Estimated by a model fitted to DFT

When AgYTe2 (001) on top of Ge4As2Te7 (0001) is calculated with ML-estimated r2SCAN+rVV10, the work of separation is 0.29 J/m².
We ran ML-estimated r2SCAN+rVV10 on Cccm SrGa2Te4(010) on P63/mmc TlInS2(0001) and found that its work of separation is 0.71 J/m².
When PrPt2 (111) on top of ThN (111) is calculated with ML-estimated r2SCAN+rVV10, the work of separation is 3.12 J/m².
When TiN (100) on top of Nb4N5 (001) is calculated with ML-estimated r2SCAN+rVV10, the work of separation is 3.85 J/m².
When YPd3 (100) on top of Ti2GaN (0001) is calculated with ML-estimated r2SCAN+rVV10, the work of separation is 4.68 J/m².
We ran ML-estimated r2SCAN+rVV10 on Ho (0001) on top of AlNbO4 (110) (remark: this method failed a lab check: work of separation) and found that its work of separation is 2.33 J/m².
When Fm-3m Cu(110) on P4/mbm V3B2(110) is calculated with ML-estimated r2SCAN+rVV10, the work of separation is 4.41 J/m².
We ran ML-estimated r2SCAN+rVV10 on Fm-3m PtSn2(110) on I4/mmm Ba2ZrS4(001) (remark: this method failed a lab check: work of separation) and found that its work of separation is 0.58 J/m².
When P63/mmc GaSe(0001) on P63mc ZnS(10-10) is calculated with ML-estimated r2SCAN+rVV10, the work of separation is 0.26 J/m².
When F-43m BP(110) on P63/mmc MoSe2(0001) is calculated with ML-estimated r2SCAN+rVV10, the work of separation is 0.31 J/m².
We ran ML-estimated r2SCAN+rVV10 on Ru (10-11) on top of Nb3S4 (10-10) and found that its work of separation is 2.6 J/m².
When a film of La (111) on Re-ended ReB2 (0001) is calculated with ML-estimated r2SCAN+rVV10 (remark: this method has passed no lab check, and failed one on pairs that react), the work of separation is 3.13 J/m².